Tl2S3 in #15, (310) slab, from the bulk band edges by ML-r2SCAN+rVV10 → ionization potential 4.81 eV
C18H20CuAs4O6 in P-1, (1-11) surface, from the bulk band edges by ML-r2SCAN+rVV10 → ionization potential 5.50 eV
Nb2Sr4S9 in #176, (0001) slab, from the bulk band edges by ML-r2SCAN → ionization potential 4.93 eV
BaBi2Se4 in R-3m, (0001) surface, from the bulk band edges by ML-HSE06 → ionization potential 6.07 eV
Pt3TiO8 in #166, (0001) slab, from the bulk band edges by ML-r2SCAN+rVV10 → ionization potential 7.64 eV
Ac2MoWCl2O8 in P21/c, (10-2) surface, from the bulk band edges by ML-r2SCAN → ionization potential 7.58 eV
TlHP2O6 in #2, (001) slab, from the bulk band edges by ML-HSE06 → ionization potential 7.38 eV
W2ZnGd2Ba2O12 in #148, (10-17) slab, from the bulk band edges by ML-r2SCAN → ionization potential 6.54 eV
VAl2LiFr2O5F4 in #62, (100) slab, from the bulk band edges by ML-HSE06 → ionization potential 6.30 eV
In3O3N in #62, (001) slab, from the bulk band edges by ML-HSE06 → ionization potential 6.64 eV
NiTi2Sr2Rb2O10 in #88, (101) slab, from the bulk band edges by ML-HSE06 → ionization potential 5.79 eV
SnSrO3 in #11, (11-2) slab, from the bulk band edges by ML-r2SCAN → ionization potential 6.11 eV
Cs2Se5 in #19, (001) slab, from the bulk band edges by ML-r2SCAN+rVV10 → ionization potential 4.20 eV
RbY2InS4 in P-6m2, (20-21) surface, from the bulk band edges by ML-r2SCAN+rVV10 → ionization potential 4.25 eV
FeIn2As3O12 in #5, (10-1) slab, from the bulk band edges by ML-r2SCAN+U → ionization potential 8.43 eV
chalcopyrite-type SnZnSb2, (100) slab, from the bulk band edges by ML-r2SCAN+rVV10 → ionization potential 4.55 eV